Estimated by a model fitted to DFT

| formula | functional | remark | work of separation W$_{sep}$ [J m⁻²] |
|---|---|---|---|
| I4/mmm ZrH2(101) on P42/nmc Nb4O5(201) | estimated r2SCAN+rVV10 | - | 2.5 |
| Cr$_{5}$B$_{3}$(112)/BiCuS$_{2}$(001) | estimated r2SCAN+rVV10 | this method failed a lab check: work of separation | 3.1 |
| P-3m1 TiSe2(0001) on C2/m BaBiO3(10-1) | estimated r2SCAN+rVV10 | this method failed a lab check: work of separation | 0.4 |
| V$_{2}$AlC(0001)/Ba$_{5}$Ta$_{4}$O$_{15}$(0001) | estimated r2SCAN+rVV10 | this method failed a lab check: work of separation | 1.6 |
| RbNdS$_{2}$(10$\bar{1}$4)/ferroelectric orthorhombic HfO$_{2}$(110) | estimated r2SCAN+rVV10 | - | 1.1 |
| Ag(111)/LiF(100) | estimated r2SCAN+rVV10 | this method failed a lab check: work of separation | 0.3 |
| Ni$_{3}$Ge(111)/HoRh(111) | estimated r2SCAN+rVV10 | - | 3.5 |
| tetragonal MoO$_{2}$(101)/RbAgO(110) | estimated r2SCAN+rVV10 | this method failed a lab check: work of separation | 1.2 |